Machine-learning estimates, not calculations

Calculations on the 1NN complex of the H_i defect with Y occupying one W site in 2H-WS2 [P63/mmc] with ML-predicted HSE06 yield a neutral-state association energy of 2.03 eV.